A fitted model's guesses (not first-principles results).

Calculations on the ZrSiO₄(100)/Ca₄Sb₂O(001) heterojunction with ML-r²SCAN+rVV10 with HSE06 band edges yield a valence offset (film less substrate) of -4.8 eV.
Calculations on P31c Si3N4(10-10) on F-43m InP(110) with ML-r²SCAN+rVV10 with HSE06 band edges yield a valence offset (film less substrate) of -1.3 eV.